Neural-network predictions for known or invented materials (not calculations):

We ran an ML model of a dielectric-dependent hybrid + SOC on NaSbO3/Ba0.5Sr0.5TiO3 on LaScO3(001) (remark: this method failed a lab check) and found that its valence band step from Ba0.5Sr0.5TiO3 to NaSbO3 is -0.76 eV.